Zr$_2$CN (space group No. 15) by ML-r2SCAN meta-GGA -> interband contribution to ε$_2$ at 5 eV 8.9
ZnAuTi (space group No. 51) by ML-r2SCAN meta-GGA -> interband contribution to ε$_2$ at 5 eV 9.2
As$_2$Ca$_4$Pt$_2$P (space group No. 139) by ML-r2SCAN meta-GGA -> interband contribution to ε$_2$ at 5 eV 6.82
Ag$_5$Si$_2$S$_7$ (space group No. 9) by ML-r2SCAN meta-GGA -> interband contribution to ε$_2$ at 5 eV 6.41
Zn$_3$Pt$_3$Pd$_2$ (space group No. 71) by ML-r2SCAN meta-GGA -> interband contribution to ε$_2$ at 5 eV 5.65
MgAl2Fe4CoRh6 (space group P-4) by ML-r2SCAN meta-GGA -> interband contribution to ε$_2$ at 5 eV 6.18
RuHf$_8$Te$_6$ (space group No. 59) by ML-r2SCAN meta-GGA -> interband contribution to ε$_2$ at 5 eV 9.9
Ga$_2$InIrBa (space group No. 123) by ML-r2SCAN meta-GGA -> interband contribution to ε$_2$ at 5 eV 7.31